Rough figures, taken from calculations and perturbed at random.

As for interstitial N paired with C at a substitutional site in diamond cubic Si (No. 227), the pair binding energy for C_Si[0] + N_i[−] → (C_Si-N_i)[−] (positive = bound) with approximate r2SCAN comes out at 0.64 eV.
Method: approximate r2SCAN; property: pair binding energy for Ca_Ga[−] + F_N[2+] → (Ca_Ga-F_N)[+] (positive = bound); structure: Ca on Ga's site next to F on N's site in wurtzite GaN (P63mc); value: 1.4 eV.
Q: What is the approximate HSE06 pair binding energy for Fermi level at the valence band maximum (positive = bound) for F on the O site paired with C on the O site in α-Al2O3 (remark: C_O–F_O(+7) has rearranged away from the named sites; C_O–F_O(+7) may not be converged; C_O(+6) may not be converged)? A: about -1.99 eV.
Entry for a F interstitial paired with Na on the Ca site in calcium fluoride CaF2 (No. 225): approximate HSE06 pair binding energy for Fermi level in the middle of the gap (positive = bound) = about -0.6 eV.
When a Ga interstitial paired with B on the Ga site in wurtzite GaN is treated with approximate HSE06, the pair binding energy for B_Ga[0] + Ga_i[+] → (B_Ga-Ga_i)[+] (positive = bound) is about 3.41 eV.
Here the pair binding energy for N_S[0] + Va_Mo[0] → (N_S-Va_Mo)[0] (positive = bound) for a vacant Mo site paired with N on the S site in 2H-MoS2 (No. 194) (remark: N_S–v_Mo can rearrange into a lower defect) is given by approximate HSE06 as 0.8 eV.
For a system consisting of interstitial H paired with Re on the W site in 2H-WSe2 (remark: the donor level of Re_W is probably too deep), the approximate HSE06 pair binding energy for Fermi level at the conduction band minimum (positive = bound) is 0.94 eV.
For F on O's site next to Si on Hf's site in monoclinic HfO2 (P21/c), approximate HSE06 gives the pair binding energy for Fermi level in the middle of the gap (positive = bound) as about 0.60 eV.
We report the approximate HSE06 pair binding energy for S_O[0] + S_O[0] → (S_O-S_O)[0] (positive = bound) for S on the O site paired with S on the O site in β-Ga2O3 as about -0.6 eV.
The pair binding energy for Hf_Al[+] + N_i[3−] → (Hf_Al-N_i)[2−] (positive = bound) obtained with approximate HSE06 for Hf on Al's site next to interstitial N in wurtzite AlN (P63mc) is about 3.16 eV.
